Formula  Space group  System  Functional  Remark  Total moment difference (final − initial) [μ_B]
TaPO5  Pnma  neutral Ta vacancy, Ta-rich  ML-r²SCAN  -  1.44
monoclinic NdNiC$_2$  Cc  neutral vacancy on the C sublattice (VC), C-rich  ML-r²SCAN  4f moments left out  0.00
trigonal LiMn$_2$TiTe$_6$  P$\bar{3}$m1  neutral vacancy on the Te sublattice (VTe), Te-rich  ML-r2SCAN+rVV10  -  1.62
Ta15Ti5Co9Ni3  P4/m  neutral Co vacancy, Co-rich  ML-r²SCAN  -  0.32
triclinic C$_4$H$_4$O$_2$P$_2$  P$\bar{1}$  neutral vacancy on the O sublattice (VO), O-rich  ML-r2SCAN+rVV10  -  -0.01
cubic MgSe  F$\bar{4}$3m  neutral vacancy on the Se sublattice (VSe), Se-rich  ML-r2SCAN+rVV10  -  0.00
alpha-Li$_2$O  -  neutral vacancy on the O sublattice (VO), O-rich  ML-r²SCAN  -  -0.01
CaEu2SbO6  P21/c  neutral Ca vacancy, Ca-rich  ML-r²SCAN  -  -2.32
hexagonal IrMg$_5$  P6$_3$22  neutral vacancy on the Ir sublattice (VIr), Ir-rich  ML-r²SCAN  -  0.00
ZrTa9FeP4  P2/m  neutral Fe vacancy, Fe-rich  ML-r²SCAN  -  1.48
NiMgCaF6  P-31c  neutral Ca vacancy, μ_Ca at the Ca-rich limit  ML-r2SCAN+U  -  -0.83
RaRuO3  P63/mmc  neutral O vacancy, O-rich  ML-r²SCAN  -  0.03
monoclinic Ir$_4$GeSi$_3$  P2$_1$/m  neutral vacancy on the Ge sublattice (VGe), Ge-rich  ML-r²SCAN  -  0.00
monoclinic Y$_6$Pd$_2$Mn  P2$_1$/c  neutral vacancy on the Y sublattice (VY), Y-rich  ML-r²SCAN  -  0.29
HfGaGe  Pnma  neutral Ga vacancy, Ga-rich  ML-r²SCAN  -  0.00
trigonal Y$_6$In$_2$Sb$_{21}$C$_6$  P$\bar{3}$m1  neutral vacancy on the Y sublattice (VY), Y-rich  ML-r²SCAN  -  0.00